# Surrogate-model predictions (not calculations)

formula  symmetry  functional  result
EuAl2Co3  Cmcm  ML-DFT-r2SCAN  largest intraband plasma frequency 2.41 eV
tetragonal Al$_4$Au$_3$ScSr$_2$  P$\bar{4}$m2, no. 115  ML-DFT-r2SCAN  lowest-energy plasmon 12.1 eV